# Predictions of a model fitted to DFT for real and hypothetical materials (not simulated directly)

We ran ML-r2SCAN+rVV10 on P4/mmm BaNb4O6(001) on Im-3m Cr(110) and found that its junction contact potential is -1.65 eV.

We ran ML-r2SCAN on EuIr2Zn2 in I4/mmm and found that its elastic stiffness C33 is 165 GPa.

We ran ML-r2SCAN on Ca2LaNbP9N19 in P-1 (at 300 K) and found that its wave-like tunneling share of κ_L in percent is 12.2.

We ran ML-HSE06 on Cs2CuSiTe4 in I-42m, no. 121 and found that its predicted smallest valence-to-conduction band separation at the same k-point is 0.92 eV.

We ran ML-r2SCAN+rVV10 on K4La3P8Tb in P63mc, no. 186 (at 300 K) and found that its heat-capacity-weighted anharmonic phonon linewidth as a percentage of frequency is 1.92.

When Ba2ClFO in Cmme, no. 67 is calculated with ML-r2SCAN+rVV10, the energy separation to the next conduction band is 0.57 eV.

We ran ML-r2SCAN on a H2NaO4P(100) slab in Fdd2, no. 43 and found that its energy of occupied surface states above the valence band maximum is 0.393 eV.

When C18H20Bi4O4 in P1, no. 1 is calculated with ML-r2SCAN, the non-SOC r2SCAN band gap is 2.78 eV.